# Output of a DFT surrogate for possibly hypothetical materials

crystal  symmetry  case  functional  formation enthalpy [eV]
LiNi  P-6m2  neutral Li vacancy, Li-rich  ML-r²SCAN  0.94
monoclinic Ca2Zn2Bi3  C2/m  neutral Zn vacancy, Zn-rich  ML-r²SCAN  0.26
trigonal ZnTc2O8 (zinc pertechnetate)  P-3m1  neutral O vacancy, O-rich  ML-r²SCAN  3.48
Cu2ZnHfTe4  P-42m  neutral Zn vacancy, Zn-rich  ML-r2SCAN+rVV10  1.70
tetragonal Sb2Cr5Al  I4/mmm  neutral Cr vacancy, Cr-rich  ML-r²SCAN  0.21
monoclinic Na9LiSn2W12O45  C2/m  neutral O vacancy, O-rich  ML-r²SCAN  3.38
hexagonal ZrCo2  P6/mmm  neutral Zr vacancy, Zr-rich  ML-r²SCAN  3.44
Zr6Ti2W5C2N7  P63/mmc  neutral N vacancy, N-rich  ML-r²SCAN  2.28
trigonal LaSc2P3  P-3m1  neutral P vacancy, P-rich  ML-r²SCAN  2.57
orthorhombic Mn5Si2  Ibam  neutral Mn vacancy, Mn-rich  ML-r²SCAN  1.11
Mn5Bi2  Ibam  neutral Bi vacancy, Bi-rich  ML-r²SCAN  1.61
monoclinic Ag2RhSiSe5  P21/m  neutral Si vacancy, Si-rich  ML-r2SCAN+rVV10  3.00
Hf2MoGa5  I4/mmm  neutral Ga vacancy, Ga-rich  ML-r²SCAN  1.02
triclinic K2ZrSb2O8  P-1  neutral O vacancy, O-rich  ML-r²SCAN  2.70
orthorhombic Ca3AuAs  Pnma  neutral As vacancy, As-rich  ML-r²SCAN  3.51
Mg14GeSe12S4  C2  neutral S vacancy, S-rich  ML-r2SCAN+rVV10  3.11
tetragonal AlHfPt2  P4/m  neutral Pt vacancy, Pt-rich  ML-r²SCAN  2.65
ScNbRh2  P4/mmm  neutral Rh vacancy, Rh-rich  ML-r²SCAN  2.21
Zr3Co2ZnC  Fd-3m  neutral C vacancy, C-rich  ML-r²SCAN  1.96
orthorhombic Sr3Ti2O7  Ccce  neutral O vacancy, O-rich  ML-r²SCAN  5.21
Zr2MgC6  Pbam  neutral Zr vacancy, Zr-rich  ML-r²SCAN  4.71
ZnPb  P6/mmm  neutral Pb vacancy, Pb-rich  ML-r²SCAN  0.52
monoclinic C15H22O2  C2  neutral C vacancy, C-rich  ML-r²SCAN  0.22
Al2Fe15Si7Pt2  P63/mmc  neutral Pt vacancy, Pt-rich  ML-GGA-PBEsol  1.65
Sc2Se3  Fddd  neutral Se vacancy, Se-rich  ML-r2SCAN+rVV10  3.85
trigonal Li7Be16N15  P-31m  neutral N vacancy, N-rich  ML-r²SCAN  1.22
rhombohedral Li7SbO6  R3  neutral O vacancy, O-rich  ML-r²SCAN  4.48
triclinic SrTi4O8  P-1  neutral Sr vacancy, Sr-rich  ML-r2SCAN+U  4.84
trigonal HoIr2P2  P-3m1  neutral Ir vacancy, Ir-rich  ML-r²SCAN  0.37
orthorhombic BiGaSe  Pnma  neutral Se vacancy, Se-rich  ML-r²SCAN  2.67
tetragonal ScRh4C4  I4/m  neutral C vacancy, C-rich  ML-r²SCAN  0.13
triclinic Rb3Y4V3Zn3O20  P1  neutral Rb vacancy, Rb-rich  ML-r²SCAN  3.88